README: all listed values are machine-learned estimates of what the stated method would give and should not be cited as calculations or measurements. Some random noise has been added.

For the Ag_i defect at the boundary between Ge(001) and a film of a-Tm0.9Zn0.1O1.45 (remark: an idealized interface; a learned potential made the glass), the segregation energy per dopant atom expected from estimated r2SCAN is -1.9 eV.
With the estimated r2SCAN functional, the minimum segregation energy (interface minus semiconductor interior, at the most favourable site) for one Bi atom in place of a host Si atom at the interface that Si(001) forms with a-SiO1.22N0.52 (remark: an idealized interface; a learned potential made the glass) works out to -0.5 eV.
The table lists the estimated r2SCAN dopant segregation energy (positive if the dopant prefers the semiconductor interior to every interface site) for Nb3Ge on SiGe(110) with In on a host lattice site at the interface (remark: an idealized interface) as -1.3 eV.
For the best-site segregation energy (interface minus semiconductor interior) for the CoSi2 (fluorite type)/Ge(110) interface with the Mg-on-Ge substitution (remark: an idealized interface), the estimated r2SCAN value is -1.6 eV.
System: the Pd interstitial at the interface that Ge(111) forms with TiSi (remark: an idealized interface); functional: estimated r2SCAN; segregation energy: about -1.4 eV.
At the estimated r2SCAN level, the segregation energy (negative when the best interface site is more stable than a site inside the semiconductor) for YPb3 on Ge(001) with a single Bi atom replacing Ge at the interface (remark: an idealized interface) is about -2.04 eV.
For a system consisting of an extra Na atom between lattice sites at an interface site in the ZrSi (FeB type)/Ge(110) stack (remark: an idealized interface), the estimated r2SCAN solute segregation energy (energy with the dopant at its preferred interface site less that with it in the semiconductor) is -1.21 eV.
